These notes report only estimates from a machine-learned model of what the named methods would give, not calculations or measurements. Some random noise has been added.

Result for the Os/Si(110) interface with an extra Zr atom between lattice sites (remark: an idealized interface), ML-estimated r2SCAN level, best-site segregation energy (interface minus semiconductor interior): -2.27 eV.
This section concerns the Nb_i defect bound to the dopant-decorated vacancy As2V in silicon, whose attachment energy (one extra neutral interstitial joining a neutral cluster, positive if bound) in ML-estimated HSE06 is 2.32 eV.
Density functional theory with ML-estimated HSE06 puts the pair binding energy (neutral charge states, negative if unbound) for Cr at a site normally held by Ge and the O interstitial on neighbouring sites in GeO2 (P42/mnm) at 1.0 eV.
Applied to the nearest-neighbour pair of a single Pd interstitial and interstitial Li in InP, ML-estimated HSE06 gives the binding energy (neutral pair relative to its separate neutral parts, positive if bound) as 1.0 eV.
Q: What is the ML-estimated HSE06 binding energy (cost of moving the two defects far apart, all species neutral) for the 1NN complex of F substituting for Si with Ba occupying one Si site in Si (Fd-3m)? A: about 3.66 eV.
Density functional theory with ML-estimated HSE06 puts the neutral binding energy (referenced to the two isolated neutral defects, positive if pairing is favoured) for one Mn atom in an interstitial position immediately neighbouring Ga substituting for In in zinc-blende InP at 0.7 eV.
ML-estimated HSE06 defect-pair binding energy for LaAlO3 with an interstitial Ni atom sitting right next to the Se-on-O substitution (remark: all defects neutral): 0.6 eV.
For the In(101)/ZrO2(001) (tetragonal zirconia structure) interface with 1.3e15 S atoms per square centimetre (remark: this method failed a lab check: a work of adhesion's change between two substrates), ML-estimated r2SCAN+rVV10 gives the relaxed work of adhesion as about 0.4 J/m².
Property: interfacial work of separation (both surfaces relaxed, impurity retained by the one that binds it more strongly); system: an overlayer of Cr(110) on Ta-ended tungsten carbide-type TaN(0001) with Si impurities at 1.0e15 cm⁻² at the buried interface (remark: not checked against measurements); ML-estimated r2SCAN value: 4.3 J/m².
Turning to interstitial Zr next to Sb substituting for Ge in SiGe, ordered as zinc blende (the real alloy is random) (remark: all defects neutral), the ML-estimated HSE06 pair binding energy amounts to 0.3 eV.
For Au(111) on SrO-ended SrTiO3(001) (cubic perovskite structure) with C at a dose of 5.5e14 cm^-2 between them (remark: not checked against measurements), the impurity-modified work of separation at the ML-estimated r2SCAN level of theory is about 0.4 J/m2.
